Values estimated by a neural network for real and hypothetical materials

With ML-r2SCAN with HSE06 band edges, we obtain for α-Ga2O3 (11-20) covered by Rh (remark: this method failed a lab check) an electron barrier of 1.2 eV.
Calculations on AlAs (001) covered by Mo2N with ML-r2SCAN with HSE06 band edges (remark: this method failed a lab check) yield an electron barrier of 1.0 eV.
With ML-r2SCAN with HSE06 band edges, we obtain for F-terminated diamond (111) covered by YIn (remark: this method failed a lab check) an electron barrier of 0.4 eV.
With ML-r2SCAN with HSE06 band edges, we obtain for ZnS (110) covered by NbPt2 (remark: this method failed a lab check) an electron barrier of 1.5 eV.
With ML-r2SCAN with HSE06 band edges, we obtain for Ge (001) covered by YTe (remark: this method failed a lab check) an electron barrier of 0.4 eV.
Calculations on 6H-SiC (0001) covered by RhSn2 with ML-r2SCAN with HSE06 band edges (remark: this method failed a lab check) yield an electron barrier of 1.2 eV.
With ML-r2SCAN with HSE06 band edges, we obtain for V on GaN(10-10) (remark: this method failed a lab check) an electron barrier of 0.6 eV.
With ML-r2SCAN with HSE06 band edges, we obtain for β-Ga2O3 (001) covered by Cr3Ga (remark: this method failed a lab check) an electron barrier of 0.8 eV.
With ML-r2SCAN with HSE06 band edges, we obtain for ScNiGa2 on N-terminated diamond(001) (remark: this method failed a lab check) an electron barrier of 3.4 eV.
Calculations on WC on Si(111) with ML-r2SCAN with HSE06 band edges (remark: this method failed a lab check) yield an electron barrier of 0.5 eV.
Calculations on ScPd2Ga on β-Ga2O3(100) with ML-r2SCAN with HSE06 band edges (remark: this method failed a lab check) yield an electron barrier of 0.1 eV.
With ML-r2SCAN with HSE06 band edges, we obtain for Ga2AsSb (001) covered by Hf2Cu (remark: this method failed a lab check) an electron barrier of 0.0 eV.
Calculations on c-BN (110) covered by V3B2 with ML-r2SCAN with HSE06 band edges (remark: this method failed a lab check) yield an electron barrier of 3.1 eV.
With ML-r2SCAN with HSE06 band edges, we obtain for ZnO (10-10) covered by Nb6C5 (remark: this method failed a lab check) an electron barrier of -0.1 eV.
With ML-r2SCAN with HSE06 band edges, we obtain for AlN (10-10) covered by HfRh3 (remark: this method failed a lab check) an electron barrier of 3.0 eV.
Calculations on Pt7Cu on BeTe(110) with ML-r2SCAN with HSE06 band edges (remark: this method failed a lab check) yield an electron barrier of 1.8 eV.
Calculations on InAlAs2 (110) covered by ReB2 with ML-r2SCAN with HSE06 band edges (remark: this method failed a lab check) yield an electron barrier of 0.3 eV.
Calculations on ZnO (0001) covered by MoP with ML-r2SCAN with HSE06 band edges (remark: this method failed a lab check) yield an electron barrier of -0.1 eV.
With ML-r2SCAN with HSE06 band edges, we obtain for c-BN (110) covered by YAs (remark: this method failed a lab check) an electron barrier of 2.5 eV.
Calculations on diamond (110) covered by ScNi2 with ML-r2SCAN with HSE06 band edges (remark: this method failed a lab check) yield an electron barrier of 4.2 eV.
With ML-r2SCAN with HSE06 band edges, we obtain for Zr2Pd on α-Ga2O3(11-20) (remark: this method failed a lab check) an electron barrier of 0.2 eV.
Calculations on 4H-SiC (000-1) covered by Ca2N with ML-r2SCAN with HSE06 band edges (remark: this method failed a lab check) yield an electron barrier of 2.9 eV.
With ML-r2SCAN with HSE06 band edges, we obtain for Si (001) covered by CuTe, with interfacial As (remark: this method failed a lab check) an electron barrier of 0.2 eV.
With ML-r2SCAN with HSE06 band edges, we obtain for InAlAs2 (001) covered by RhBi (remark: this method failed a lab check) an electron barrier of 0.6 eV.